Within ML-r2SCAN+rVV10 with HSE06 band edges, I-42d ZnSnP2(100) on Ia-3 Lu2O3(110) is found to have a ΔE$_v$ (ZnSnP$_2$ relative to Lu$_2$O$_3$) of 2.37 eV.

rhombohedral RhF$_3$(10$\bar{1}$4) on an orthorhombic Si$_2$N$_2$O(010) substrate was studied in ML-r2SCAN+rVV10 with HSE06 band edges, where its ΔE$_v$ (RhF$_3$ relative to Si$_2$N$_2$O) equals -0.21 eV.

orthorhombic Ba$_5$Sb$_4$(001) on an orthorhombic Sr$_3$Sn$_2$O$_7$(100) substrate was studied in ML-r2SCAN+rVV10 with HSE06 band edges, where its ΔE$_v$ (Ba$_5$Sb$_4$ relative to Sr$_3$Sn$_2$O$_7$) equals 3.40 eV.

Within ML-r2SCAN+rVV10 with HSE06 band edges, Fd-3m Si(110) on Pm-3m SrTiO3(100) is found to have a ΔE$_v$ (Si relative to SrTiO$_3$) of 2.59 eV.

rhombohedral InF$_3$(10$\bar{1}$1) on a cubic BaF$_2$(111) substrate was studied in ML-r2SCAN+rVV10 with HSE06 band edges, where its ΔE$_v$ (InF$_3$ relative to BaF$_2$) equals -1.00 eV.

orthorhombic perovskite KNbO$_3$(100) on a cubic Ge(100) substrate was studied in ML-r2SCAN+rVV10 with HSE06 band edges, where its ΔE$_v$ (KNbO$_3$ relative to Ge) equals -3.59 eV.

Within ML-r2SCAN+rVV10 with HSE06 band edges, Fd-3m ZnAl2S4(100) on P4/nmm SrTiN2(001) is found to have a ΔE$_v$ (ZnAl$_2$S$_4$ relative to SrTiN$_2$) of -2.41 eV.

Within ML-r2SCAN+rVV10 with HSE06 band edges, I4/mmm Rb2CaH4(001) on P21/c TaON(100) is found to have a ΔE$_v$ (Rb$_2$CaH$_4$ relative to TaON) of 1.61 eV.

trigonal SnS$_2$(0001) on a cubic Si(100) substrate was studied in ML-r2SCAN+rVV10 with HSE06 band edges, where its ΔE$_v$ (SnS$_2$ relative to Si) equals -0.89 eV.

Within ML-r2SCAN+rVV10 with HSE06 band edges, NaCl-type KH(100) on a cubic ZnS(110) substrate is found to have a ΔE$_v$ (KH relative to ZnS) of 0.08 eV.

Within ML-r2SCAN+rVV10 with HSE06 band edges, cubic Y$_2$Ti$_2$O$_7$(110) on a tetragonal SnO$_2$(110) substrate, coincidence cell 2 is found to have a ΔE$_v$ (Y$_2$Ti$_2$O$_7$ relative to SnO$_2$) of 0.42 eV.

hexagonal AlN(10$\bar{1}$0) on an orthorhombic SiS$_2$(110) substrate was studied in ML-r2SCAN+rVV10 with HSE06 band edges, where its ΔE$_v$ (AlN relative to SiS$_2$) equals 0.73 eV.

Within ML-r2SCAN+rVV10 with HSE06 band edges, R-3m Sr3P2O8(0001) on F-43m CdTe(111)A, fit 2 is found to have a ΔE$_v$ (Sr$_3$P$_2$O$_8$ relative to CdTe) of -2.11 eV.

Within ML-r2SCAN+rVV10 with HSE06 band edges, rhombohedral RbIO$_3$(11$\bar{2}$0) on a rhombohedral YOF(0001) substrate is found to have a ΔE$_v$ (RbIO$_3$ relative to YOF) of 0.20 eV.

Within ML-r2SCAN+rVV10 with HSE06 band edges, rhombohedral NaInSe$_2$(10$\bar{1}$4) on a rhombohedral Al$_2$O$_3$(0001) substrate is found to have a ΔE$_v$ (NaInSe$_2$ relative to Al$_2$O$_3$) of 1.81 eV.

Within ML-r2SCAN+rVV10 with HSE06 band edges, double perovskite Ca$_3$WO$_6$(10$\bar{1}$) on a tetragonal ZnGeP$_2$(110) substrate is found to have a ΔE$_v$ (Ca$_3$WO$_6$ relative to ZnGeP$_2$) of -3.17 eV.